Mg7Ag2In in #82
functional: ML-r2SCAN
C13: 36 GPa

Ba3Au2Zn4 in #12
functional: ML-r2SCAN
C13: 29 GPa

WB2 in P63/mmc
functional: ML-r2SCAN
C13: 174 GPa

GdMg2O4 in C2/m
functional: ML-r2SCAN
C13: 87 GPa